Estimates, from a fitted model

# ML-estimated highest phonon frequency [cm-1]; ML-estimated heat of formation [eV/atom]; ML-estimated thermal conductivity [W/(m K)]; ML-estimated polycrystalline bulk modulus [GPa]; ML-estimated melting point [K]
Ba2CdO6Se is 762 -2.11 2.9 122 1588
ZrCa4As4 (Pnma) is 291 -1.28 1.9 52 1840
ZnRbC2 (P4/mmm) is 1818 0.12 4.5 26.8 1039
Sn2PRhO6 is 1035 -1.89 3.3 63 1258
MoCuBa2O6 is 798 -2.43 2.3 113 1801
Hf0.2Pt0.8O2 is 760 -1.25 20 253 1767
Ti0.98Zr0.02OsGa is 309 -0.55 9 200 1863
Al3P4 is 481 -0.64 9 80 1626
FeLiF4 is 622 -2.77 3.9 61 961
Ho0.1Y1.9O3 is 616 -3.94 8 147 2586
Nb0.07Pt0.93 is 196 -0.11 33 275 1862
Ti0.77V0.23S is 387 -1.43 5.1 127 2043
Zr5Sn2.7Si0.3Al is 357 -0.74 9 113 2053
AlBa4B3O10 (Cm) is 1330 -3.15 1.9 78 1623
Cu3YbC3N7 is 1942 -0.08 4.3 63 1084
CaGe5Sb2O8F2 is 851 -1.86 1.9 42.0 1060